{"compound": "AlPt/amorphous HfSiO4 gate stack", "method": "ML-r²SCAN", "remark": "a learned potential made the glass; this method failed a lab check", "gate electrode EWF [eV]": 4.37}
{"compound": "largely disordered Al on amorphous ZrO2", "method": "ML-r²SCAN", "remark": "a learned potential made the glass; this method failed a lab check", "gate electrode EWF [eV]": 3.63}
{"compound": "largely disordered Cu3Zr/amorphous ZrO2 gate stack", "method": "ML-r²SCAN", "remark": "a learned potential made the glass; this method failed a lab check", "gate electrode EWF [eV]": 3.71}
{"compound": "NbSr/amorphous HfO2 gate stack", "method": "ML-r²SCAN", "remark": "a learned potential made the glass; this method failed a lab check", "gate electrode EWF [eV]": 3.23}